Approximate values: calculated results with some random noise added.

In the case of YPt2(100) [Fd-3m] on top of Bi2SiO5(100) [Cmc21] (remark: this method failed a lab check: work of separation), the interface separation energy from approximate r2SCAN+rVV10 is about 2.77 J m⁻².
Turning to P63/mmc Dy(10-10) on R-3m CuAlO2(01-12) (remark: this method failed a lab check: work of separation), the approximate r2SCAN+rVV10 interface separation energy amounts to 1.84 J m⁻².
In approximate r2SCAN+rVV10, the interface separation energy associated with R3m Sb2TeSe2(0001) on Fm-3m GeTe(111) is 0.21 J m⁻².
Approximate r2SCAN+rVV10 | TiH2(112) [I4/mmm] on top of LiNbO3(11-20) [R3c] (remark: this method failed a lab check: work of separation) | interface separation energy | 2.13 J m⁻²
The approximate r2SCAN+rVV10 result for the interface separation energy of Fd-3m LaPt2(100) on P-62m Pt2Ge(10-10) is about 3.16 J m⁻².
When BiCuS2(100) [Pnma] on top of Bi2Ti4O11(100) [C2/c] is treated with approximate r2SCAN+rVV10, the interface separation energy is 0.4 J m⁻².
This section concerns Co(0001) on LiCl(001) (rock salt structure) (remark: this method failed a lab check: a work of adhesion's change between two substrates), whose work of interfacial separation per unit area in approximate r2SCAN+rVV10 is about 0.04 J m⁻².
With approximate r2SCAN+rVV10, the interface separation energy for Ta2AlC(0001) [P63/mmc] on top of SrHBr(001) [P4/nmm] (remark: this method failed a lab check: work of separation) is 0.75 J m⁻².
For the work of interfacial separation per unit area of Cu(111) on BaWO4(101) (scheelite structure) (remark: this method failed a lab check: a work of adhesion's change between two substrates), approximate r2SCAN+rVV10 yields 0.31 J m⁻².
Modelling BN(110) [F-43m] on top of Cs2PtCl6(110) [Fm-3m] with approximate r2SCAN+rVV10, one finds that the interface separation energy is 0.78 J m⁻².
For Ti2AlC(0001) [P63/mmc] on top of AgLaOS(001) [P4/nmm] (remark: this method failed a lab check: work of separation), the approximate r2SCAN+rVV10 interface separation energy is 3.51 J m⁻².
Result for PtTe2(0001) [P-3m1] on top of TbHg(111) [Pm-3m], approximate r2SCAN+rVV10 level, interface separation energy: 1.52 J m⁻².
Based on approximate r2SCAN+rVV10, the work of interfacial separation per unit area for Ga(010) on ZnTiO3(10−14) (ilmenite type) (remark: this method failed a lab check: a work of adhesion's change between two substrates) is estimated at 0.58 J m⁻².
Property: interface separation energy; system: ZrN(100) [Fm-3m] on top of Ti(10-10) [P63/mmc]; approximate r2SCAN+rVV10 value: about 3.2 J m⁻².
Within approximate r2SCAN+rVV10, the interface separation energy for Ti5Si4(101) [P41212] on top of BP(110) [F-43m] (remark: this method failed a lab check: work of separation) comes to about 2.2 J m⁻².
